Estimates, from a fitted model

# ML-estimated highest Raman-active frequency [meV]; ML-estimated thermal conductivity [W/(m K)]; ML-estimated formation energy [eV/at.]; ML-estimated melting point T_m [K]; ML-estimated Debye temperature [K]
Mn2NF | 62, 7.2, -1.37, 1626, 440
In$_{0.05}$Cd$_{0.95}$Sb$_{0.05}$Te$_{0.95}$ | 20, 2.18, -0.47, 1180, 160
MnGe$_2$ | 32, 10.6, -0.07, 1030, 390
PbHg$_2$O$_5$ | 81, 2.41, -0.51, 991, 200
CuLu$_2$IrO$_6$ | 85, 3.98, -2.36, 1804, 340
Yb2Mn2Te7 | 23, 1.02, -0.84, 1204, 160
CrBaS$_4$ | 62, 1.49, -1.20, 1215, 220
ZnTe$_2$F (P2$_1$/c, No. 14) | 36, 6.1, -0.99, 820, 200